Surrogate-model predictions for materials that may not exist

According to ML-r2SCAN+rVV10 with HSE06 band edges, P63mc BeO(0001)A on Pnma Sb2Se3(100) has a ΔEv (BeO relative to Sb₂Se₃) of -2.97 eV.